# Machine-learning estimates for known or invented materials (not calculations)

1. Si0.46875Ge0.4375Sn0.09375/Al0.4375Ga0.5625As on Si0.75Ge0.25(001): ML-HSE06 + spin-orbit coupling (remark: this method failed a lab check) barrier height for electrons going from the first layer to the second layer 0.30 eV